Estimates for ideal, clean interfaces

Calculations on tetragonal MgF₂(110) grown on orthorhombic BaCeO₃(001) with surrogate r²SCAN+rVV10 yield an interface separation energy of 1.5 J m⁻².
With surrogate r²SCAN+rVV10, we obtain for cubic BaNbO₃(110) grown on orthorhombic BiInO₃(010) (remark: this method failed a lab check: work of separation) an interface separation energy of 2.6 J m⁻².
With surrogate r²SCAN+rVV10, we obtain for cubic Rb₂TeCl₆(100) grown on tetragonal KAlF₄(001) an interface separation energy of 0.1 J m⁻².
Calculations on hexagonal ZrB₂(0001) grown on tetragonal YB₄(100) with surrogate r²SCAN+rVV10 yield an interface separation energy of 3.2 J m⁻².
Calculations on hexagonal NaO(101̄0) grown on rhombohedral NiTiO₃(0001) with surrogate r²SCAN+rVV10 yield an interface separation energy of 1.9 J m⁻².
With surrogate r²SCAN+rVV10, we obtain for tetragonal Mo₂N(100) grown on cubic VN(100) an interface separation energy of 3.9 J m⁻².
With surrogate r²SCAN+rVV10, we obtain for wolframite-type ZnWO₄(110) grown on monoclinic SrNb₂O₆(101) an interface separation energy of 1.4 J m⁻².
Calculations on orthorhombic Sn₂S₃(001) grown on triclinic HfZrO₄(001) [baddeleyite (001)] with surrogate r²SCAN+rVV10 yield an interface separation energy of 0.6 J m⁻².
Calculations on rhombohedral B(101̄1) grown on hexagonal MgTe(101̄0) with surrogate r²SCAN+rVV10 yield an interface separation energy of 1.4 J m⁻².
With surrogate r²SCAN+rVV10, we obtain for bcc Cr(100) grown on rhombohedral Sr₃P₂O₈(011̄2) (remark: this method failed a lab check: work of separation) an interface separation energy of 0.9 J m⁻².
With surrogate r²SCAN+rVV10, we obtain for face-centered cubic Pd(111) grown on tetragonal Mo₃B₂(110) an interface separation energy of 5.1 J m⁻².
With surrogate r²SCAN+rVV10, we obtain for hexagonal TaSi₂(101̄0) grown on orthorhombic Pd₃S(110) an interface separation energy of 4.2 J m⁻².
Calculations on β-Ta₂N(101̄0) grown on rhombohedral AgScO₂(011̄2) with surrogate r²SCAN+rVV10 (remark: this method failed a lab check: work of separation) yield an interface separation energy of 2.5 J m⁻².
Calculations on hexagonal Co(0001) grown on orthorhombic BaAu₂P₄(011) with surrogate r²SCAN+rVV10 (remark: this method failed a lab check: work of separation) yield an interface separation energy of 2.1 J m⁻².
With surrogate r²SCAN+rVV10, we obtain for orthorhombic AlTaO₄(010) grown on rhombohedral RbHoO₂(101̄1) an interface separation energy of 0.7 J m⁻².
Calculations on NaCl-type ThP(100) grown on full-Heusler Co₂MnAl(100) with surrogate r²SCAN+rVV10 yield an interface separation energy of 3.1 J m⁻².
Calculations on Im-3m W(110) on P63mc CdSe(10-10) with surrogate r²SCAN+rVV10 (remark: this method failed a lab check: work of separation) yield an interface separation energy of 1.8 J m⁻².
Calculations on P63/mmc Pm(0001) on Fm-3m Rh(111) with surrogate r²SCAN+rVV10 yield an interface separation energy of 4.4 J m⁻².
Calculations on R-3m Sb2Te2Se(0001) on C2/m AlNbO4(001) with surrogate r²SCAN+rVV10 yield an interface separation energy of 0.3 J m⁻².
With surrogate r²SCAN+rVV10, we obtain for monoclinic TaSb₂(001) grown on tetragonal Ba₃SiO₅(110) (remark: this method failed a lab check: work of separation) an interface separation energy of 1.9 J m⁻².
Calculations on Mn5Si3-type Y₅Si₃(0001) grown on hexagonal NbSi₂(0001) with surrogate r²SCAN+rVV10 yield an interface separation energy of 2.7 J m⁻².
Calculations on Im-3m Fe(110) on Pbca ZnSb(001) with surrogate r²SCAN+rVV10 (remark: this method failed a lab check: work of separation) yield an interface separation energy of 2.3 J m⁻².
With surrogate r²SCAN+rVV10, we obtain for P63/mmc NiAs(10-10) on Im-3m Li(100) an interface separation energy of 2.3 J m⁻².
Calculations on AgMg(110) deposited on CaTiO₃(100) with surrogate r²SCAN+rVV10 (remark: this method failed a lab check: a work of adhesion's change between two substrates) yield a work of interfacial separation per unit area of 1.1 J m⁻².
Calculations on cubic ZrC(100) grown on monoclinic BiVO₄(010) with surrogate r²SCAN+rVV10 (remark: this method failed a lab check: work of separation) yield an interface separation energy of 1.3 J m⁻².
Calculations on Pm-3m NbIr3(100) on P63/mmc TaS2(0001) with surrogate r²SCAN+rVV10 yield an interface separation energy of 2.9 J m⁻².
With surrogate r²SCAN+rVV10, we obtain for Fm-3m Pd(110) on I41/amd Mo2N(001) an interface separation energy of 3.5 J m⁻².
With surrogate r²SCAN+rVV10, we obtain for H-phase Ti₂AlN(0001) grown on cubic GaSb(111)B (remark: this method failed a lab check: work of separation) an interface separation energy of 3.6 J m⁻².
Calculations on cubic ZrMo₂(111) grown on rhombohedral InSe(0001) with surrogate r²SCAN+rVV10 (remark: this method failed a lab check: work of separation) yield an interface separation energy of 2.1 J m⁻².
With surrogate r²SCAN+rVV10, we obtain for NiAl(110) deposited on polar orthorhombic hafnia-type HfO₂(110) (remark: this method failed a lab check: a work of adhesion's change between two substrates) a work of interfacial separation per unit area of 1.7 J m⁻².
Calculations on monoclinic Nb₆C₅(021) grown on cubic Ge(110) with surrogate r²SCAN+rVV10 (remark: this method failed a lab check: work of separation) yield an interface separation energy of 2.2 J m⁻².
Calculations on tetragonal AlInAs₂(112) [zincblende (110)] grown on tetragonal Na₂HgO₂(001) with surrogate r²SCAN+rVV10 yield an interface separation energy of 0.4 J m⁻².